Machine-learning estimates, not calculations

ML-estimated HSE run on wurtzite GaN (space group P63mc), Cd on Ga's site next to Zn on Ga's site finished: Eb for Cd_Ga⁰ + Zn_Ga⁰ ⇌ (Cd_Ga–Zn_Ga)⁰ (isolated defects minus complex) = 0.36 eV
surrogate HSE run on AlN, H_i–P_Al pair finished: Eb for P_Al²⁺ + H_i⁻ ⇌ (P_Al–H_i)⁺ (isolated defects minus complex) = 1.97 eV
ML-estimated HSE run on monoclinic HfO2, P_O–K_Hf pair finished: Eb for neutral pair from neutral constituents (isolated defects minus complex) = 6.23 eV